Surrogate-model predictions

| formula | system | functional | remark | result |
|---|---|---|---|---|
| corundum (Al2O3) | Zr on Al's site next to interstitial C | ML-predicted HSE06 | shallow levels aren't counted | CBM-referenced depth of ε(+1/0) 3.77 eV |
| monoclinic ZrO2 | Nb-on-Zr substitution and the Nb-on-Zr substitution on neighbouring sites | ML-predicted HSE06 | shallow levels aren't counted | +2/+1 transition level relative to the CBM (downward) 1.61 eV |